Q: What does ML-r2SCAN meta-GGA give for Ge2SO6(2-1-11) surface (P-31m, No. 162)?
A: The surface energy is 0.37 J/m².

Task: estimate the ML-r2SCAN meta-GGA result for NaY2PdO6 (P21/c) (remark: without LO-TO splitting).
Answer: highest zone-center phonon 631 cm⁻¹

Task: estimate the ML-r²SCAN+rVV10 result for CdZnTe4 (F222) (temperature: 300).
Answer: mean lattice thermal conductivity with one isotope of each element at 300 K by the Boltzmann equation in r2SCAN 1.19 W/(m K)

Task: estimate the ML-r2SCAN meta-GGA result for the (111) surface of Na2BePbSe4 (C2/c).
Answer: ionization energy 5.03 eV

Task: estimate the ML-r2SCAN meta-GGA result for Ir2W3B (P4/nmm).
Answer: estimated band gap 0.00 eV

Q: What does ML-HSE06 with spin–orbit coupling give for the GaP/In0.8125Ga0.1875P interface on Al0.0625Ga0.9375As0.4375P0.5625(001) (remark: this method failed a lab check)?
A: The hole barrier from the first layer into the second is -0.17 eV.

Q: What does ML-r2SCAN meta-GGA give for Zr2CrNaO6 (R3, No. 146)?
A: The bulk modulus is 156 GPa.

Task: estimate the ML-r2SCAN meta-GGA result for CoRh4Fe4 (I4/mmm).
Answer: plasma frequency 5.05 eV

Q: What does ML-r2SCAN meta-GGA give for Ni2Sc4Y5Ba5 (Fmmm, No. 69)?
A: The plasma frequency is 1.50 eV.

Q: What does ML-r²SCAN+rVV10 give for a bilayer of InS (remark: this method failed a lab check)?
A: The work of separation is 0.244 J/m².

Task: estimate the ML-r2SCAN meta-GGA result for the a-SiO2/crystalline Ru3Tl interface (remark: a learned potential made the glass; this method failed a lab check).
Answer: effective work function 4.30 eV

Task: estimate the ML-r2SCAN meta-GGA result for Sc12TlPbGe4C6 (P-6).
Answer: bulk modulus 104 GPa

Q: What does ML-RPBE give for HgHoGe(010) surface (Cmcm, No. 63)?
A: The adsorption energy of CO by RPBE is -0.32 eV.

Q: What does ML-r2SCAN meta-GGA give for amorphous Si81Zr11Co8 oxide (remark: a learned potential made the glass)?
A: The static dielectric constant is 4.90.

Q: What does ML-HSE06 hybrid DFT give for Y2RaS4(101) surface (Pnma, No. 62) (from the bulk band edges)?
A: The ionization energy is 6.24 eV.

Task: estimate the ML model of a dielectric-dependent hybrid with spin–orbit coupling result for LaScO3/PbTiO3 on Sr0.5Ca0.5SnO3(001) (remark: this method failed a lab check).
Answer: electron barrier from the first layer into the second -2.75 eV

Task: estimate the ML-r2SCAN meta-GGA result for BeCu2Ni2Lu (Cmmm, No. 65).
Answer: phonon-limited resistivity at 300 K 9.6 μΩ cm

Task: estimate the ML-HSE06 hybrid DFT result for SnAl3RbP4 (P3m1, No. 156).
Answer: estimated band gap 1.43 eV

Task: estimate the ML-r²SCAN+rVV10 result for P-3m1 Co2AlSi2(01-11) on Fm-3m LiF(100) (remark: this method failed a lab check).
Answer: work of separation 0.32 J/m²

Task: estimate the ML-r²SCAN+rVV10 result for a bilayer of Ca(OH)2(H2O) (remark: this method failed a lab check).
Answer: work of separation 0.580 J/m²

Task: estimate the ML-r²SCAN+rVV10 with HSE06 band edges result for the CaTiO3(001) (orthorhombic perovskite structure)–Ni(001) interface.
Answer: electron barrier 0.29 eV

Task: estimate the ML-r²SCAN+rVV10 with HSE06 band edges result for 1L-ZrS2 in contact with VSe2 (remark: this method failed a lab check).
Answer: electron barrier 0.34 eV

Task: estimate the ML-HSE06 with spin–orbit coupling result for the In0.0625Al0.9375As/Zn0.1875Mg0.8125S interface on AlAs(001) (remark: this method failed a lab check).
Answer: hole barrier from the first layer into the second 2.01 eV

Q: What does ML-r2SCAN meta-GGA give for Be3Ti on amorphous HfO2 (remark: a learned potential made the glass; this method failed a lab check)?
A: The effective work function is 3.62 eV.